| compound | symmetry | system | theory | remark | transition level above valence band (0/-1) [eV] |
|---|---|---|---|---|---|
| ordered ZnTe₀.₅S₀.₅ | #8 | Li incorporated on the Zn sublattice | ML-r²SCAN with HSE06 band edges | further charges may be stable | 0.0 |
| CdGeAsP | #24 | Li incorporated on the Cd sublattice | ML-DD-RSH-CAM | further charges may be stable | 0.0 |
| BeAs₂ | #15 | S incorporated on the As sublattice | ML-HSE06 | further charges may be stable | 0.9 |
| SrLa₂Si₃O₁₀ | #2 | P incorporated on the Si sublattice | ML-r²SCAN with HSE06 band edges | further charges may be stable | 5.1 |
| Cu₂SiS₃ | #36 | P incorporated on the S sublattice | ML-r²SCAN with HSE06 band edges | further charges may be stable | 0.5 |
| Mg₃Co(CN)₃ | #176 | vacancy on the N sublattice | ML-r²SCAN with HSE06 band edges | further charges may be stable | 1.8 |
| PrOCl | #129 | N incorporated on the O sublattice | ML-HSE06 | further charges may be stable; 4f levels left out | 2.2 |
| MgGeO₃ | #15 | Al incorporated on the Ge sublattice | ML-r²SCAN with HSE06 band edges | further charges may be stable | 1.4 |
| Rb2Te3 | Pnma | Br on Te's site | ML-DD-RSH-CAM | further charges may be stable | 0.9 |
| Cu₃P₄S₃Na₃ | #62 | vacancy on the S sublattice | ML-HSE06 | further charges may be stable | 1.8 |
| RaAl₂Se₄ | #97 | Li incorporated on the Ra sublattice | ML-r²SCAN+rVV10 with HSE06 band edges | further charges may be stable | 0.7 |
| SiC | #216 | Al incorporated on the C sublattice | ML-r²SCAN | further charges may be stable | 1.9 |
| Al₂SiTe | #122 | Ti incorporated on the Al sublattice | ML-HSE06 | further charges may be stable | 1.3 |
| CaHg₂O₃ | #15 | N incorporated on the O sublattice | ML-HSE06 | further charges may be stable | 1.7 |
| Sr₁₅Cd₂Sn₂Ge₃AsP₉ | #2 | Al incorporated on the Sn sublattice | ML-HSE06 | further charges may be stable | 0.3 |
| AgScP₂S₆ | #163 | Cl incorporated on the S sublattice | ML-r²SCAN+rVV10 with HSE06 band edges | further charges may be stable | 1.5 |
| C₇H₆N₄ | #14 | antisite N on the H sublattice | ML-HSE06 | further charges may be stable | 3.7 |
| K₂UO₄ | #139 | Sm incorporated on the U sublattice | ML-DD-RSH-CAM | further charges may be stable; 4f levels left out | 2.7 |
| SrCaSi₅N₈ | #81 | interstitial N | ML-r²SCAN with HSE06 band edges | further charges may be stable | 2.4 |
| ZnGeSb₂ | #33 | Cu incorporated on the Zn sublattice | ML-DD-RSH-CAM | further charges may be stable | 0.0 |
| CaSi₂Se₅ | #64 | antisite Se on the Ca sublattice | ML-r²SCAN with HSE06 band edges | further charges may be stable | 1.6 |
| Ti₂Ir₂GeSi | #6 | vacancy on the Si sublattice | ML-DD-RSH-CAM | further charges may be stable | 0.7 |
| Cu₂In₂TeS₃ | #5 | vacancy on the Cu sublattice | ML-r²SCAN with HSE06 band edges | further charges may be stable | 0.0 |
| Ag₂In₂TeSe₃ | #5 | O incorporated on the Te sublattice | ML-r²SCAN+rVV10 with HSE06 band edges | further charges may be stable | 1.2 |